Rough figures, taken from calculations and perturbed at random.

According to approximate HSE06 + spin-orbit coupling, the E_seg (bulk → site) for boron replacing germanium at site 1 (surrounded by 1 Ti and 4 Ge) in atomic plane 1 of sample 1 of an amorphous Ti0.50Ge0.50 contact on germanium equals 0.1 eV.
If you need the interfacial segregation energy relative to bulk GaSb for cadmium occupying the gallium site at the boundary between the InAs layer and the underlying GaSb(001) (at a coverage of 1.33 × 10¹⁴ atoms cm⁻²), approximate hybrid DFT (HSE06) gives about -0.07 eV.
Q: What is the approximate DFT (r2SCAN) GB segregation energy at the energetically preferred site for Pd in Ni at 550 K? A: -0.48 eV.
Estimated metastable (-/2-) charge transition level below the CBM for a Li-for-Ga substitution adjacent to a Ca-for-Ga substitution (Li_Ga–Ca_Ga) in GaN (approximate hybrid DFT (HSE06)): 2.15 eV.
The value we adopt for the approximate r²SCAN (VASP, relaxed) shift in the Schottky barrier for electrons of sample 3 of the contact of amorphous Ni0.50Si0.50 on silicon with Si replaced by As at plane 2, site 1 (4 Si neighbours) is -0.64 eV.
In this work, the association energy for N_O[-] + Y_Zr[-] ⇌ (N_O-Y_Zr)[2-] (positive = bound) for an Y-for-Zr substitution adjacent to a N-for-O substitution (Y_Zr–N_O) in ordered Hf0.5Zr0.5O2 (Pc, #7, modeled as an ordered alloy) at the approximate DFT (r2SCAN) level is 0.1 eV.
The value we adopt for the approximate hybrid DFT (HSE06) migration barrier for 3D diffusion of Ca migration by the interstitial mechanism in Y2O3 (Ia-3, bixbyite, charge +2) is 1.35 eV.
Property: conduction-band edge of La2SiO5 above that of ZrO2; system: the monoclinic lanthanum oxyorthosilicate (10-1)/cubic zirconia(110) interface; approximate r²SCAN+rVV10 with HSE06 band edges value: 0.66 eV.
Applied to a missing O atom (v_O) in cubic Sc2O3, approximate DFT (r2SCAN) gives the (0/-) charge transition level above the VBM as about 4.64 eV.
